Estimates for ideal, clean interfaces

ML-estimated r²SCAN+rVV10 gives hexagonal Pr(0001)/cubic PaN(111) a work of separation (WoS) of 2.4 J m⁻². ML-estimated r²SCAN+rVV10 gives hexagonal PbI2(0001) [4H polytype]/rhombohedral Ba3Nb2O8(0001) a work of separation (WoS) of 0.2 J m⁻². ML-estimated r²SCAN+rVV10 gives hexagonal PtSn(10-11)/cubic NbO(100) a work of separation (WoS) of 3.4 J m⁻². ML-estimated r²SCAN+rVV10 predicts that tetragonal FePt(101)/tetragonal Pt3Ge(101) has a work of separation (WoS) of 3.5 J m⁻². ML-estimated r²SCAN+rVV10 gives Im-3m Fe(111) on Fd-3m PrMg2(111) a work of separation (WoS) of 3.1 J m⁻². ML-estimated r²SCAN+rVV10 gives tetragonal La2BiO2(103)/hexagonal Ti2AlC(0001) a work of separation (WoS) of 2.6 J m⁻². ML-estimated r²SCAN+rVV10 gives the CaF2(110)/AgMg(110) interface (remark: this method failed a lab check: a work of adhesion's change between two substrates) an interfacial cleavage energy of 0.6 J m⁻². ML-estimated r²SCAN+rVV10 gives W(111) [Im-3m]/cubic CaF2(110) (remark: this method failed a lab check: work of separation) a work of separation (WoS) of 1.2 J m⁻².